ML estimates (not simulated directly)

With ML-r2SCAN, we obtain for Sr3TaAs3O in Pnma an ε_∞ (r2SCAN) of 6.7.
With ML-r2SCAN+rVV10, we obtain for In7 N8 Sc1 in P3m1 (remark: without LO-TO splitting) an ω_max(Γ) of 653 cm^-1.
With ML-r2SCAN, we obtain for the (110) surface of CaNiIn2 in Cmcm an E_vac − E_F of 3.1 eV.
Calculations on Na1 O3 Pa1 in R3c (at 300 kelvin) with ML-r2SCAN yield an isotopically pure lattice thermal conductivity of 4 W/(m K).
Calculations on a Ti5Sn3/InP(001) Schottky junction with ML-r2SCAN with HSE06 band edges (remark: this method failed a lab check) yield an E_c − E_F at the interface of 0.4 eV.
Calculations on iron-boron-phosphorus metallic glass (72 at.% Fe, 13 at.% B and 15 at.% P) with ML-r2SCAN (remark: a learned potential made the glass; the modulus is about 15% above a fully relaxed glass's) yield a Young's modulus of 161 GPa.
Calculations on Th2SbON in P3m1 (at 300 K) with ML-r2SCAN yield an isotopically pure lattice thermal conductivity of 8 W/(m K).
With ML-r2SCAN with HSE06's shift, we obtain for amorphous iron-arsenic-tellurium (29 at.% Fe, 33 at.% As and 38 at.% Te) (remark: a learned potential made the glass; this method failed a lab check) a predicted Tauc gap of 1.2 eV.
With an ML model of a dielectric-dependent hybrid with spin–orbit coupling, we obtain for the β-Al1.25In0.25Ga0.5O3/β-Al0.75In0.5Ga0.75O3 interface on β-Ga2O3(001) (remark: this method failed a lab check) a conduction band step from β-Al1.25In0.25Ga0.5O3 to β-Al0.75In0.5Ga0.75O3 of -0.6 eV.
With ML-r2SCAN+rVV10, we obtain for a-Al27W9.5O52.7N10.8 (remark: a learned potential made the glass) a volumetric mass density of 4.7 g cm⁻³.
Calculations on Au1 Ba4 Sr2 in C2/m with ML-r2SCAN yield a bulk modulus B of 11 GPa.
Calculations on a-Al31.9Hf11.2O30.2N26.7 with ML-r2SCAN with HSE06's shift (remark: a learned potential made the glass; this method failed a lab check) yield a predicted Tauc gap of 4.0 eV.
Calculations on a film of PtP2(100) [Pa-3] on Bi(01-12) [R-3m] with ML-r2SCAN+rVV10 (remark: this method failed a lab check) yield a work of separation of 1.1 J/m2.
With ML-r2SCAN, we obtain for a V3Pt/AlAs(001) Schottky junction an areal energy density of the interface of 1.1 J/m2.
Calculations on AgMg(110) in contact with WSi2(001) with ML-r2SCAN+rVV10 (remark: this method failed a lab check) yield a work of separation of 2.3 J/m2.
With ML-r2SCAN+rVV10, we obtain for a film of TaSi2(10-11) [P6422] on Hf3Si2(100) [P4/mbm] (remark: this method failed a lab check) a work of separation of 3.8 J/m2.
Calculations on a (100)-oriented La1 S3 Sb1 surface in Pnma with ML-r2SCAN+U yield a surface energy γ of 0.4 J/m2.
With ML-r2SCAN with HSE06 band edges, we obtain for a substitutional P impurity at the As site (PAs) in As6 K8 Li1 Y1 Zn3 in P21/m (remark: further charges may be stable) a (-1/0) thermodynamic transition level above the valence band edge of 1.7 eV.
With ML-r2SCAN, we obtain for Zn2TaN3 in C2/c an ε_∞ (r2SCAN) of 7.1.
With an ML model of a learned potential, we obtain for amorphous Ge43Y29Al22Ti6 oxynitride with 30% N a volumetric mass density of 4.3 g cm⁻³.
With ML-r2SCAN, we obtain for Ba3 Dy1 O10 V3 in P4/mmm an enthalpy of formation of -3.1 eV/atom.
Calculations on Br1 Cd1 in P-3m1 with ML-r2SCAN yield an ε_∞ (r2SCAN) of 4.4.
With ML-r2SCAN, from the Fermi surface, we obtain for Rh2 Sb3 Y3 in P21/m a mean plasma frequency of 2.4 eV.
Calculations on the Ta(100)/ML Bi2Se3 junction with ML-r2SCAN+rVV10 with HSE06 band edges (remark: this method failed a lab check) yield an E_c − E_F at the interface of -0.4 eV.